Predictions of a model fitted to DFT for known or invented materials (not simulated directly)

[ML-r2SCAN+D3] amorphous As69Se31 (remark: a learned potential made the glass): energy of formation = 0.06 eV per atom
[ML-r2SCAN meta-GGA] Y2MgCr6InIr14 in Fm-3m: ħω_p = 2.56 eV
[ML-r2SCAN meta-GGA] Au7Ga7ZnLa3Ba4 in I-4c2: shear modulus of elasticity = 17.6 GPa
[ML-r2SCAN meta-GGA] glassy Ni60B24W9Hf7 (remark: a learned potential made the glass; the modulus is about 15% above a fully relaxed glass's): Young's modulus E = 162 GPa
[ML-r2SCAN+rVV10] Rh2NiSb3 in P2_1/m: E_form = -0.38 eV per atom
[ML-r2SCAN meta-GGA] W7Gd7Li3N22 in C2/c, neutral tungsten vacancy, in the tungsten-rich limit: formation enthalpy = 6.87 eV
[ML-r2SCAN+rVV10 with HSE06 band edges] ordered Mg0.25Hg0.25Cd0.5Se in I-42m, cadmium vacancy, optimal growth conditions for forming the defect (remark: further charges may be stable): E_form (E_F at midgap) = 1.81 eV
[ML-r2SCAN with HSE06's shift] Al0.38La0.25Si0.2B0.17O0.64N0.64 glass (remark: a learned potential made the glass; this method failed a lab check): estimated Tauc gap = 4.26 eV
[ML-r2SCAN+rVV10 with HSE06 band edges] TiAl(101) on BN(110) (zinc blende structure): E_c − E_F at the interface = 3.12 eV
[ML-r2SCAN meta-GGA] Mo3Au/Al2O3 interface (remark: a learned potential made the glass; this method failed a lab check): WF_eff = 4.30 eV
[ML-r2SCAN meta-GGA] ZrCaBeO4 (213) surface in I-4: ionization potential (IP) = 5.94 eV
[ML-r2SCAN+rVV10 with HSE06 band edges] ZrNi3(0001) on Bi2Te2Se(0001) (remark: this method failed a lab check): E_c − E_F at the interface = -0.74 eV
[ML-r2SCAN meta-GGA] CdScIO6 in P-31c: m_e* = 0.46 m0
[ML-r2SCAN+rVV10] SrYAtSe2Br4 in P21: hole eff. mass = 1.83 m0
[ML-r2SCAN+rVV10 with HSE06 band edges] CaAg(001) on MnTiO3(0001) (remark: this method failed a lab check): E_c − E_F at the interface = 0.62 eV
[ML-r2SCAN meta-GGA] NaYP2S6 in P-31c: m_e* = 1.74 m0